# Predictions of a model fitted to DFT for real and hypothetical materials (not first-principles results)

| crystal | space group | system | theory | median group velocity vg of the heat carriers [km s⁻¹] |
|---|---|---|---|---|
| orthorhombic bismuth sulfide iodide (BiSI) | Pnma, No. 62 | T = 300 K | ML-r2SCAN+rVV10 | 1.209 |
| rhombohedral Zr8PoO8Se7 | R3, No. 146 | T = 300 K | ML-r2SCAN+U | 2.47 |
| trigonal BaTa2Se6 | P-31m, No. 162 | T = 300 K | ML-r2SCAN | 1.63 |
| BaCoN3 | C2/m | at 300 K | ML-r2SCAN | 2.06 |
| tetragonal Na2RuF6 | P42/mnm, No. 136 | T = 300 K | ML-r2SCAN | 2.14 |
| hexagonal Tl2Zn3SeO3 | P-62m, No. 189 | T = 300 K | ML-r2SCAN | 1.36 |
| orthorhombic Ag2ScAlSe4 | Pmn21, No. 31 | T = 300 K | ML-r2SCAN+rVV10 | 1.214 |
| tetragonal Ca3Mn2O7 | - | T = 300 K | ML-r2SCAN+U | 4.25 |
| triclinic SbAs3O9 | P-1, No. 2 | T = 300 K | ML-r2SCAN | 2.07 |
| Ba2Y2Ti4O13 | C2/c | at 300 K | ML-r2SCAN | 3.00 |
| hexagonal boron antimonide (BSb) | P63mc, No. 186 | T = 300 K | ML-r2SCAN | 3.02 |
| NbCoSn half-Heusler | - | T = 300 K | ML-r2SCAN | 3.00 |